{"formula": "BaTeO3 (barium tellurite)", "sg": "P4_1, tetragonal", "case": "temperature: 300", "xc": "ML-DFT-r2SCAN", "isotropic average of the lattice thermal conductivity tensor at 300 K without isotopic disorder (phonon Boltzmann equation, r2SCAN meta-GGA) [W/m·K]": 0.71}
{"formula": "YSbTh2O8", "sg": "I-4, tetragonal", "xc": "ML-DFT-r2SCAN", "modulus of elasticity in shear [GPa]": 52}
{"formula": "LiThCu4(041) surface", "sg": "Cmmm, orthorhombic", "xc": "ML-DFT-r2SCAN", "work function φ [eV]": 3.35}
{"formula": "Hg2MgS3", "sg": "Cc, monoclinic", "case": "V_S^{×}, under sulfur-rich conditions", "xc": "ML-r²SCAN+rVV10", "defect formation energy [eV]": 1.86}
{"formula": "amorphous B48P27Mg25 oxide", "xc": "ML-r²SCAN with HSE06's shift", "remark": "a learned potential made the glass; this method failed a lab check", "estimated Eg (Tauc) [eV]": 7.43}
{"formula": "Rb2PO3F (rubidium monofluorophosphate)", "sg": "Pnma, orthorhombic", "xc": "ML-DFT-r2SCAN", "effective mass of electrons [m_0]": 0.50}
{"formula": "GaAs0.6875Sb0.3125/In0.25Al0.75As0.5625Sb0.4375 interface, pseudomorphic on GaAs(001)", "xc": "ML-HSE06+SOC", "remark": "this method failed a lab check", "valence band offset of GaAs0.6875Sb0.3125 with respect to In0.25Al0.75As0.5625Sb0.4375 [eV]": 0.11}
{"formula": "Sr2GaV3O11", "sg": "P-1, triclinic", "case": "Sr_Ga, growth conditions most conducive to defect formation", "xc": "ML-r²SCAN with HSE06 band edges", "remark": "further charges may be stable", "midgap formation energy [eV]": 2.42}